These calculated values have been blurred a little, so none is exact

## 3C-SiC [F-43m], O on C's site next to a vacancy of C
approximate HSE06 results
complex binding energy for (O_C–V_C)^•••• from O_C^•• + V_C^•• (energy cost of separating the pair): -2 eV